Surrogate-model predictions

| formula | method | remark | work of separation [J/m²] |
|---|---|---|---|
| Ni₃Sn₄(100) (C2/m)/HfO₂(100) (Pca2₁) stack | estimated r²SCAN+rVV10 | this method failed a lab check: work of separation | 1.28 |
| P6/mmm BaAg5(10-10) on Pm-3m YAg(111) | estimated r²SCAN+rVV10 | - | 2.2 |
| Ta-ended ε-Fe2N-structured Ta₂N(0001) with an Al(111) overlayer | estimated r²SCAN+rVV10 | this method has passed no lab check, and failed one on pairs that react | 4.35 |
| Rb₂O(111) (Fm3̄m)/MoS₂(0001) (R3m) stack | estimated r²SCAN+rVV10 | - | 0.41 |
| Hf₃Si₂(100) (P4/mbm)/CaMg₂N₂(101̄1) (P3̄m1) stack | estimated r²SCAN+rVV10 | this method failed a lab check: work of separation | 2.35 |
| Pm-3m ZrIr3(111) on P63/mmc Al5C3N(0001) | estimated r²SCAN+rVV10 | this method failed a lab check: work of separation | 2.39 |
| Ru(0001) (P6₃/mmc)/BaCO₃(100) (Pnma) stack | estimated r²SCAN+rVV10 | this method failed a lab check: work of separation | 0.91 |
| F-43m ZnS(110) on I-42d CuAlS2(101) | estimated r²SCAN+rVV10 | - | 0.45 |
| Au(111) on N-ended Ta2N(11−21) (ε-Fe2N structure) | estimated r²SCAN+rVV10 | this method has passed no lab check, and failed one on pairs that react | 1.52 |
| Ca(111) (Fm3̄m)/CoSi₂(110) (Fm3̄m) stack | estimated r²SCAN+rVV10 | - | 2.69 |
| MnAl(001) (P4/mmm)/AlInP₂(100) (P4̄m2) [zincblende (110)] stack | estimated r²SCAN+rVV10 | this method failed a lab check: work of separation | 2.31 |
| NbP(001) (I4₁md)/Cs(100) (Im3̄m) stack | estimated r²SCAN+rVV10 | - | 0.77 |
| Bi₂O₂Se(101) (I4/mmm)/MgBr₂(0001) (P3̄m1) stack | estimated r²SCAN+rVV10 | - | 0.25 |
| Ni(111) on O-ended PtCoO2(0001) (delafossite structure) | estimated r²SCAN+rVV10 | this method has passed no lab check, and failed one on pairs that react | 3.73 |
| BeF₂(101̄0) (P3₁21)/Ca₃PN(110) (Pm3̄m) stack | estimated r²SCAN+rVV10 | - | 0.93 |
| FeAl₆(100) (Cmcm)/Ni(111) (Fm3̄m) stack | estimated r²SCAN+rVV10 | - | 3.72 |
| Cmcm HfGe2(010) on P63/mmc Ho(0001) | estimated r²SCAN+rVV10 | - | 3.21 |
| HfC(100) (Fm3̄m)/BaMgF₄(010) (Cmc2₁) stack | estimated r²SCAN+rVV10 | this method failed a lab check: work of separation | 0.62 |
| CoPt(001) (P4/mmm)/ScB₁₂(111) (Fm3̄m) stack | estimated r²SCAN+rVV10 | - | 5.91 |
| Cmcm HfGe2(001) on R-3c Ti2O3(01-12) | estimated r²SCAN+rVV10 | - | 1.67 |
| TaN(101̄0) (P6̄2m)/LaNi₂(110) (Fd3̄m) stack | estimated r²SCAN+rVV10 | - | 3.55 |
| Ti(101̄1) (P6₃/mmc)/BaMoO₃(110) (Pm3̄m) stack | estimated r²SCAN+rVV10 | - | 3.3 |
| Hf₅Ge₃(0001) (P6₃/mcm)/InP(111)B (F4̄3m) stack | estimated r²SCAN+rVV10 | this method failed a lab check: work of separation | 3.06 |
| delafossite-structured PtCoO₂(011̄2) with a RuAl(110) overlayer | estimated r²SCAN+rVV10 | this method has passed no lab check, and failed one on pairs that react | 3 |